# A fitted model's guesses for materials that may not exist (not calculations)

Task: estimate the ML-DD-RSH-CAM result for selenium on the strontium site (SeSr) in Sr5SeS4 (space group I-4m2) (remark: further charges may be stable).
Answer: (+/0) charge transition level above the VBM 1.04 eV

Task: estimate the ML-r2SCAN with HSE06 band edges result for Ni on Zn's site in BaLa2ZnS5 (space group I4/mcm) (remark: further charges may be stable).
Answer: (+/0) charge transition level above the VBM 0.44 eV

Q: What does ML-hybrid DFT (HSE06) give for gallium-site silicon (SiGa) in Cu2Ga2Te3S (space group C2) (remark: further charges may be stable)?
A: The (+/0) charge transition level above the VBM is 1.31 eV.

Q: What does ML-hybrid DFT (HSE06) give for barium-site holmium (HoBa) in BaMg2Sb2 (space group P-3m1) (remark: further charges may be stable; 4f levels left out)?
A: The (+/0) charge transition level above the VBM is 1.36 eV.

Task: estimate the ML-hybrid DFT (HSE06) result for sulfur on the tungsten site (SW) in WOS (space group P-6m2) (remark: further charges may be stable).
Answer: (+/0) charge transition level above the VBM 0.38 eV

Task: estimate the ML-r2SCAN with HSE06 band edges result for phosphorus on the mercury site (PHg) in HgP2 (space group P43212) (remark: further charges may be stable).
Answer: (+/0) charge transition level above the VBM 0.99 eV

Task: estimate the ML-hybrid DFT (HSE06) result for oxygen-site carbon (CO) in TiSn2O4 (space group P42/mbc) (remark: further charges may be stable).
Answer: (+/0) charge transition level above the VBM 0.60 eV

Q: What does ML-r2SCAN+rVV10 with HSE06 band edges give for barium-site strontium (SrBa) in BaCa5S6 (space group C2/m) (remark: further charges may be stable)?
A: The (+/0) charge transition level above the VBM is 0.01 eV.

Q: What does ML-hybrid DFT (HSE06) give for interstitial Sc in ScSbO4 (space group P2/c) (remark: further charges may be stable)?
A: The (+/0) charge transition level above the VBM is 4.51 eV.

Q: What does ML-r2SCAN with HSE06 band edges give for P on Ga's site in GaP (space group P63mc) (remark: further charges may be stable)?
A: The (+/0) charge transition level above the VBM is 1.08 eV.

Task: estimate the ML-hybrid DFT (HSE06) result for oxygen-site germanium (GeO) in Ba2CuMoO6 (space group C2/m) (remark: further charges may be stable).
Answer: (+/0) charge transition level above the VBM 2.29 eV

Q: What does ML-r2SCAN with HSE06 band edges give for germanium-site antimony (SbGe) in CaAl2Ge2O8 (space group C2/c) (remark: further charges may be stable)?
A: The (+/0) charge transition level above the VBM is 3.71 eV.

Task: estimate the ML-hybrid DFT (HSE06) result for a vacancy on the nitrogen sublattice (VN) in BaPuN2 (space group P4/nmm) (remark: further charges may be stable).
Answer: (+/0) charge transition level above the VBM 1.14 eV

Q: What does ML-hybrid DFT (HSE06) give for La on Ba's site in Ba2Ge (space group Pnma) (remark: further charges may be stable)?
A: The (+/0) charge transition level above the VBM is 0.31 eV.

Task: estimate the ML-r2SCAN with HSE06 band edges result for oxygen-site chlorine (ClO) in Y2O2(O2) (space group C2/m) (remark: further charges may be stable).
Answer: (+/0) charge transition level above the VBM 2.20 eV

Q: What does ML-r2SCAN with HSE06 band edges give for Cl on O's site in Ba2Ta2O7 (space group Cmc21) (remark: further charges may be stable)?
A: The (+/0) charge transition level above the VBM is 4.23 eV.

Task: estimate the ML-DFT (r2SCAN) result for aluminum-site chromium (CrAl) in aluminium oxide (space group R-3c) (remark: further charges may be stable).
Answer: (+/0) charge transition level above the VBM 1.75 eV

Q: What does ML-hybrid DFT (HSE06) give for lead-site strontium (SrPb) in lead monotelluride (space group Fm-3m) (remark: further charges may be stable)?
A: The (+/0) charge transition level above the VBM is 0.01 eV.

Q: What does ML-hybrid DFT (HSE06) give for interstitial Sn in In4Sn3O12 (space group P1) (remark: further charges may be stable)?
A: The (+/0) charge transition level above the VBM is 2.80 eV.

Task: estimate the ML-hybrid DFT (HSE06) result for the tellurium self-interstitial (Te_i) in Zn4Te3Se (space group P-4m2) (remark: further charges may be stable).
Answer: (+/0) charge transition level above the VBM 0.26 eV

Task: estimate the ML-r2SCAN with HSE06 band edges result for hydrogen at an interstitial site (H_i) in SrSnS3 (space group Cmcm) (remark: further charges may be stable).
Answer: (+/0) charge transition level above the VBM 1.16 eV

Q: What does ML-hybrid DFT (HSE06) give for zinc on the mercury site (ZnHg) in HgZnS2 (space group Pmn21) (remark: further charges may be stable)?
A: The (+/0) charge transition level above the VBM is 0.01 eV.

Q: What does ML-r2SCAN+rVV10 with HSE06 band edges give for aluminum-site magnesium (MgAl) in In2AlSb3 (space group I-4m2) (remark: further charges may be stable)?
A: The (+/0) charge transition level above the VBM is 0.01 eV.

Q: What does ML-r2SCAN with HSE06 band edges give for the tellurium self-interstitial (Te_i) in LiTlTe (space group P4/nmm) (remark: further charges may be stable)?
A: The (+/0) charge transition level above the VBM is 0.26 eV.